Estimates, from a fitted model

For each compound: ML-estimated polycrystalline bulk modulus [gigapascals]; ML-estimated Hill shear modulus [GPa]; ML-estimated atomic volume [Å³]
NaSiHg2H3O3 | 28.2, 13.0, 14.04
GaSCl3O2 | 11.2, 6.7, 23.0
LiSrNi2F7 | 71, 33.7, 12.04
MoOs2P12 | 172, 122, 15.13
Tb(TlTe)3 | 24.6, 13.7, 33.2
EuMnAg4S2O9 | 71, 21.6, 14.02
Na3Ag2F5 | 55, 21.0, 13.47
TlSbO2 | 26.8, 14.9, 19.50
BeAs2 | 71, 49.1, 19.03
Mg0.05Be0.95Cl2 | 15.1, 8.3, 22.4
Co0.95Fe0.05 | 184, 77, 11.22
Er2Zr2O7 | 171, 93, 12.96
Fe0.5Mg0.5Se | 54, 24.5, 20.8
SrZrGa12Ge5O31 | 150, 64, 11.44
BaGa3Co2 | 66, 35.1, 19.08
PN | 59, 59, 13.00
Cr11Ge8 | 113, 72, 13.69
Na3CeB | 16.8, 8.1, 31.8
EuRhIn4 | 68, 34.9, 23.2
CeFe4SbP12 | 138, 113, 14.58
NaLaO2 | 78, 43.3, 15.98
HfS5 | 25.0, 15.0, 22.2
Be0.15Cd2.85P2 | 66, 24.1, 22.6
SmAl2Ge2 [P-3m1] | 76, 37.5, 21.3
N4Na5Re | 43.1, 23.3, 15.53
HfTi2N4 | 253, 158, 10.07
Ta0.04Cr0.96 | 181, 119, 12.12
Lu6Nb2Zn4Te9S9 | 45.3, 22.2, 25.8
TiPN3 | 164, 111, 9.86
BiTiTaO6 | 127, 67, 12.86
LaCu4Sb12 | 69, 34.0, 25.0
SbTe | 38.0, 18.3, 31.7